ML-r2SCAN+rVV10 predicts that tetragonal Cu₂WS₄(001) on monoclinic Ga₂Se₃(010) has a shortest distance across of 2.66 Å.
ML-r2SCAN meta-GGA predicts that Sc₄IrCu₂Pt (space group R3̄m) has an elastic constant (C13) of 88 GPa.